Estimates for ideal, clean interfaces

ML-estimated r²SCAN+rVV10 gives yttrium monoselenide (100) on top of tetragonal lead titanate (100) (remark: this method failed a lab check: work of separation) an interface separation energy of 2.5 J/m². ML-estimated r²SCAN+rVV10 gives Ca(001) on SnO2(110) (rutile structure) (remark: this method failed a lab check: a work of adhesion's change between two substrates) a work of interfacial separation per unit area of 3.1 J/m². ML-estimated r²SCAN+rVV10 gives Bi(0001) on NbC(110) (rock salt structure) (remark: this method has passed no lab check, and failed one on pairs that react) a work of interfacial separation per unit area of 1.2 J/m². ML-estimated r²SCAN+rVV10 predicts that R-3m NaInS2(10-14) on F-43m GaP(110) has an interface separation energy of 0.7 J/m².